Estimates for ideal, clean interfaces

1. Pnma Ir2Si(010) on Fd-3m LuRh2(110): surrogate r²SCAN+rVV10 work of separation 4.4 J/m²
2. CaF₂(110) on Sr₂Ta₂O₇(010): surrogate r²SCAN+rVV10 work of separation 1.4 J/m²
3. Ag(100) on HfRu(111): surrogate r²SCAN+rVV10 work of separation 2.8 J/m²
4. cubic GeTe(100) on TiS₂(0001): surrogate r²SCAN+rVV10 work of separation 0.5 J/m²
5. Pb(111) on Fe₄N(111): surrogate r²SCAN+rVV10 work of separation 2.3 J/m²
6. NbB(001) on YSi(111): surrogate r²SCAN+rVV10 work of separation 2.8 J/m²
7. TiN(001)/MgWO₄(1̄11): surrogate r²SCAN+rVV10 (remark: this method failed a lab check: a work of adhesion's change between two substrates) work of separation 1.1 J/m²
8. Pm-3m TiIr3(100) on Ibam Ti6Ge5(010): surrogate r²SCAN+rVV10 work of separation 4.7 J/m²
9. NbAs₂(101̄) on LiGa(100): surrogate r²SCAN+rVV10 work of separation 1.5 J/m²
10. VB(111) on NbGe₂(101̄0): surrogate r²SCAN+rVV10 work of separation 3.9 J/m²
11. Pd₇Se₄(010) on RuIn₃(101): surrogate r²SCAN+rVV10 (remark: this method failed a lab check: work of separation) work of separation 2.5 J/m²
12. AuZn(111) on NaF(100): surrogate r²SCAN+rVV10 (remark: this method failed a lab check: work of separation) work of separation 0.5 J/m²
13. P63mc MoN(11-20) on Fm-3m Al(110): surrogate r²SCAN+rVV10 work of separation 3.3 J/m²
14. V(110)/KMgF₃(110): surrogate r²SCAN+rVV10 (remark: this method failed a lab check: a work of adhesion's change between two substrates) work of separation 0.8 J/m²
15. PtGe₂(110) on Ba₂MgWO₆(110): surrogate r²SCAN+rVV10 (remark: this method failed a lab check: work of separation) work of separation 1.5 J/m²
16. CrB(010) on Nb(110): surrogate r²SCAN+rVV10 work of separation 5.1 J/m²
17. V₃B₂(100) on YSi(111): surrogate r²SCAN+rVV10 work of separation 3.2 J/m²
18. Hf(0001) on Mo2N(100) (anti-anatase structure): surrogate r²SCAN+rVV10 (remark: this method has passed no lab check, and failed one on pairs that react) work of separation 4.2 J/m²
19. PtIn₂(110) on Ag₂GeS₃(100): surrogate r²SCAN+rVV10 (remark: this method failed a lab check: work of separation) work of separation 0.8 J/m²
20. Pnma CoB(001) on Fm-3m ThO2(111): surrogate r²SCAN+rVV10 (remark: this method failed a lab check: work of separation) work of separation 1.3 J/m²
21. Sb₂Te(0001) on Ti₃O(0001): surrogate r²SCAN+rVV10 work of separation 2.3 J/m²
22. YB₂(101̄1) on cubic CuI(110): surrogate r²SCAN+rVV10 (remark: this method failed a lab check: work of separation) work of separation 1.5 J/m²
23. Ba(110) on Si3N4(10−10) (β-silicon nitride structure): surrogate r²SCAN+rVV10 (remark: this method failed its lab check) work of separation 1.4 J/m²
24. PrOBr(001) on NaYS₂(0001): surrogate r²SCAN+rVV10 work of separation 0.2 J/m²
25. Al(100) on MgCN₂(112̄0): surrogate r²SCAN+rVV10 (remark: this method failed a lab check: work of separation) work of separation 0.4 J/m²
26. ThNiSn(110) on InSb(110): surrogate r²SCAN+rVV10 work of separation 1.8 J/m²
27. PtS(101) on CdCN₂(011̄2): surrogate r²SCAN+rVV10 work of separation 0.8 J/m²
28. Fe₃Al₂Si₄(010) on MoO₃(100): surrogate r²SCAN+rVV10 (remark: this method failed a lab check: work of separation) work of separation 2 J/m²
29. Gd₂BiO₂(101) on La₃TaO₇(110): surrogate r²SCAN+rVV10 (remark: this method failed a lab check: work of separation) work of separation 1.5 J/m²
30. P-6m2 ZrTe(10-11) on P4/mmm NbIr(101): surrogate r²SCAN+rVV10 work of separation 3 J/m²
31. PdAs₂(100) on LiBr(100): surrogate r²SCAN+rVV10 (remark: this method failed a lab check: work of separation) work of separation 0.3 J/m²
32. Pt(111) on Mg₃Sb₂(0001): surrogate r²SCAN+rVV10 (remark: this method failed a lab check: work of separation) work of separation 2.5 J/m²